Source of all values: a machine-learned model estimating the named method's output, not calculations or measurements. Some random noise has been added.

In this work, the work of separation (relaxed separated slabs minus the joined interface, per unit area, with the impurity on its preferred side) for an overlayer of Co(0001) on lithiophosphate-type Li$_3$PO$_4$(110) with O impurities at 5.2e14 cm⁻² at the buried interface (remark: this method failed a lab check: a work of adhesion's change between two substrates) at the ML-predicted r²SCAN+rVV10 level is about 0.3 J/m².
Our ML-predicted r²SCAN+rVV10 estimate of the work of separation for the Pd(111)/rutile-type RuO$_2$(110) junction incorporating 8.9 atoms/nm² of Si (remark: this method has passed no lab check, and failed one on pairs that react) is about 3.20 J/m².
What does ML-predicted r²SCAN+rVV10 give for the work of separation (relaxed separated slabs minus the joined interface, per unit area, with the impurity on its preferred side) of the NiAl(110)/Co2Si-type Ni$_2$Si(210) interface with a sheet density of 9.7e14 F atoms per cm² (remark: this method has passed no lab check, and failed one on pairs that react)? 0.53 J/m².
For Au(001) bonded to lithium niobate-type LiTaO$_3$(10$\bar{1}$0) with 1.3e15 Cl atoms per square centimetre in between (remark: this method failed a lab check: a work of adhesion's change between two substrates), ML-predicted r²SCAN+rVV10 gives the work of separation as 0.9 J/m².
The relaxed film-substrate work of separation obtained with ML-predicted r2SCAN for a film of Pt(111) on delafossite-type PdCoO$_2$(01$\bar{1}$2) with 1.9 atoms/nm² of F at the interface (remark: not checked against measurements) is 0.94 J/m².
Density functional theory with ML-predicted r2SCAN puts the relaxed adhesion energy (work per area to split the interface, minimized over which surface keeps the impurity) for the interface between Cu(001) and ruthenium diboride-type RuB$_2$(110) containing Cr at a dose of 9.1e14 cm^-2 (remark: not checked against measurements) at 3.6 J/m².
We consider the Os(0001)/rhenium diboride-type ReB$_2$(11$\bar{2}$0) interface after the addition of Ti at a dose of 5.3e14 cm^-2 (remark: not checked against measurements), for which the ML-predicted r2SCAN relaxed adhesion energy (work per area to split the interface, minimized over which surface keeps the impurity) is 4.02 J/m².
Density functional theory with ML-predicted r²SCAN+rVV10 puts the relaxed separation work for the Rh(111)/orthorhombic perovskite-type SrHfO$_3$(001) interface after the addition of N at 0.60 monolayer coverage (remark: this method failed a lab check: a work of adhesion's change between two substrates) at 0.77 J/m².
The relaxed work of separation for anti-anatase-type Mo$_2$N(001) covered first with Cl at a dose of 1.2e15 cm^-2 and then with Ag(001) (remark: not checked against measurements), according to ML-predicted r2SCAN, is about 1.4 J/m².
If ML-predicted r²SCAN+rVV10 is used for the Ca(001)/Ga$_2$O$_3$(100) (β-gallia type) boundary decorated with 0.83 ML of Mg (remark: this method failed a lab check: a work of adhesion's change between two substrates), the resulting relaxed work of adhesion is 1.6 J/m².
